monoclinic AsBe2Ge2P3 in C2, No. 5, O on the P site (OP) | ML-r2SCAN with HSE06 band edges (remark: further charges may be stable) | charge-state transition level (+1/0) referenced to the VBM 0.30 eV
hexagonal gallium(III) phosphide in P63mc, No. 186, Ga-on-P antisite (GaP) | ML-r2SCAN+rVV10 with HSE06 band edges (remark: further charges may be stable) | charge-state transition level (+1/0) referenced to the VBM 0.34 eV
tetragonal MnPRb in P4/nmm, No. 129, interstitial P (P_i) | ML-HSE06 (remark: further charges may be stable) | charge-state transition level (+1/0) referenced to the VBM 0.50 eV
triclinic La3NO7 in P-1, No. 2, interstitial Li (Li_i) | ML-HSE06 (remark: further charges may be stable) | charge-state transition level (+1/0) referenced to the VBM 2.55 eV
trigonal InLiMo3O8 in P3m1, No. 156, Au on the O site (AuO) | ML-DD-RSH-CAM (remark: further charges may be stable) | charge-state transition level (+1/0) referenced to the VBM 1.32 eV
orthorhombic S2Sc2Se in Immm, No. 71, Zr on the Sc site (ZrSc) | ML-r2SCAN with HSE06 band edges (remark: further charges may be stable) | charge-state transition level (+1/0) referenced to the VBM 1.94 eV
LiInSe2 in I-42d, interstitial In | ML-r2SCAN+rVV10 with HSE06 band edges (remark: further charges may be stable) | charge-state transition level (+1/0) referenced to the VBM 2.44 eV
monoclinic AlO4W in C2/m, No. 12, interstitial H (H_i) | ML-DD-RSH-CAM (remark: further charges may be stable) | charge-state transition level (+1/0) referenced to the VBM 2.12 eV
orthorhombic CdMg3S3Se in Pbam, No. 55, interstitial S (S_i) | ML-HSE06 (remark: further charges may be stable) | charge-state transition level (+1/0) referenced to the VBM 0.50 eV
cubic As4Se8Si in F-43m, No. 216, Cu on the Se site (CuSe) | ML-HSE06 (remark: further charges may be stable) | charge-state transition level (+1/0) referenced to the VBM 0.76 eV
Zn2SiO4 in I-42d, P on Si's site | ML-r2SCAN with HSE06 band edges (remark: further charges may be stable) | charge-state transition level (+1/0) referenced to the VBM 4.76 eV
K2Rb6Ag4Sb3As in Cmc21, I on Sb's site | ML-HSE06 (remark: further charges may be stable) | charge-state transition level (+1/0) referenced to the VBM 1.30 eV
tetragonal silicon dioxide in I-42d, No. 122, C on the O site (CO) | ML-r2SCAN with HSE06 band edges (remark: further charges may be stable) | charge-state transition level (+1/0) referenced to the VBM 1.79 eV
monoclinic Hf2S6Ti in C2/m, No. 12, Nb on the Hf site (NbHf) | ML-HSE06 (remark: further charges may be stable) | charge-state transition level (+1/0) referenced to the VBM 0.85 eV
trigonal BaGaHSn in P3m1, No. 156, Lu on the Ga site (LuGa) | ML-r2SCAN with HSE06 band edges (remark: further charges may be stable) | charge-state transition level (+1/0) referenced to the VBM 0.03 eV
tetragonal copper cadmium germanium selenide in I-42m, No. 121, interstitial H (H_i) | ML-r2SCAN with HSE06 band edges (remark: further charges may be stable) | charge-state transition level (+1/0) referenced to the VBM 0.83 eV